At the ML-r2SCAN level, HfAlGe2 (P4/nmm) shows an elastic modulus c66 of 99.3 GPa. According to ML-r2SCAN, V₂GeS₄ (No. 19) has an elastic modulus c66 of 44.7 GPa. At the ML-r2SCAN level, Sr₈RhAg₂ (No. 12) shows an elastic modulus c66 of 9.5 GPa. At the ML-r2SCAN level, Ca₆Fe₆GeSb₆N₂ (No. 38) shows an elastic modulus c66 of 39.1 GPa. According to ML-r2SCAN, EuIn2O4Cl (P4/mmm) has an elastic modulus c66 of 77.3 GPa. According to ML-r2SCAN, HfTa₂Ga₄ (No. 139) has an elastic modulus c66 of 137.9 GPa. At the ML-r2SCAN level, PdCuP (No. 62) shows an elastic modulus c66 of 26.8 GPa. According to ML-r2SCAN+rVV10, C₈H₁₁N₄TlO₈ (No. 2) has an elastic modulus c66 of 8.7 GPa. According to ML-r2SCAN, PrZn (No. 62) has an elastic modulus c66 of 27.8 GPa. According to ML-r2SCAN, FeAl₂Ge (No. 36) has an elastic modulus c66 of 66.0 GPa. According to ML-r2SCAN, Sc₄RuGa₃ (No. 123) has an elastic modulus c66 of 76.9 GPa. At the ML-r2SCAN level, Sr₈RhPd₂ (No. 12) shows an elastic modulus c66 of 11.5 GPa. According to ML-r2SCAN, BaCe₂Ge₄Au₄ (No. 63) has an elastic modulus c66 of 36.7 GPa. At the ML-r2SCAN level, MgTa4Pt5 (P4/mmm) shows an elastic modulus c66 of 64.6 GPa. According to ML-r2SCAN, La₂Co₃ZnP₄ (No. 115) has an elastic modulus c66 of 71.1 GPa. According to ML-r2SCAN+rVV10, Ag₂CdSiTe₃S (No. 8) has an elastic modulus c66 of 8.2 GPa.